Approximate values: calculated results with some random noise added.

The value we adopt for the approximate DFT-r2SCAN unrelaxed work of separation of the IrPt/amorphous HfO2 interface (remark: a learned potential made the glass) is about 1.38 J/m^2.
Checked the approximate DFT-r2SCAN unrelaxed work of separation for crystalline Mo3WC4 on amorphous ZrO2 (remark: a learned potential made the glass) and got 1.6 J/m^2.
Next is crystalline Ag3Ta on amorphous Al2O3 with 4.5 O/nm² between them (remark: a learned potential made the glass), where approximate DFT-r2SCAN puts the unrelaxed work of separation at about 2.24 J/m^2.
For the unrelaxed work of separation of the Ta3Pt/amorphous SiO2 interface (remark: a learned potential made the glass), approximate DFT-r2SCAN yields 1.95 J/m^2.
The predicted unrelaxed work of separation W_sep for monolayer ZrSe2 on AuAl2(111), using approximate r²SCAN+rVV10, is about 0.7 J/m^2.
With the approximate r²SCAN+rVV10 functional, the unrelaxed work of separation W_sep for monolayer MoSe2 on IrO2(110) works out to about 0.53 J/m^2.
Density functional theory with approximate r²SCAN+rVV10 puts the unrelaxed work of separation W_sep for the ML MoTe2/VS2 interface at about 0.58 J/m^2.
This section concerns the ML PtSe2/Ti (11-20) interface (remark: the sheet didn't stay whole), whose unrelaxed work of separation W_sep in approximate r²SCAN+rVV10 is about 7.0 J/m^2.
Applied to monolayer GeS on Pb(111), approximate r²SCAN+rVV10 gives the unrelaxed work of separation W_sep as 0.25 J/m^2.
For the unrelaxed work of separation for the largely disordered SrTa/amorphous Al2O3 interface (remark: a learned potential made the glass), the approximate DFT-r2SCAN value is 3.59 J/m^2.
Turning to the largely disordered Al3Ru/amorphous HfO2 interface, interfacial oxygen 4.5 nm⁻² (remark: a learned potential made the glass), the approximate DFT-r2SCAN unrelaxed work of separation amounts to about 4.0 J/m^2.
This section concerns the crystalline Ta3AlC4/amorphous Al2O3 interface, interfacial oxygen 4.5 nm⁻² (remark: a learned potential made the glass), whose unrelaxed work of separation in approximate DFT-r2SCAN is about 1.92 J/m^2.
Our approximate DFT-r2SCAN estimate of the unrelaxed work of separation for the crystalline Pt3Nb/amorphous Al2O3 interface, interfacial oxygen 2 nm⁻² (remark: a learned potential made the glass) is about 2.31 J/m^2.
